Estimated by a model fitted to DFT

monazite-structured LaPO4(010)/In(101) interface by ML-predicted r2SCAN+rVV10 (remark: this method failed a lab check: a work of adhesion's change between two substrates) → work of separation W_sep 0.4 J/m^2
Pbcn MgTe2O5(001) on Fm-3m MnS(100) by ML-predicted r2SCAN+rVV10 → work of separation W_sep 0.6 J/m^2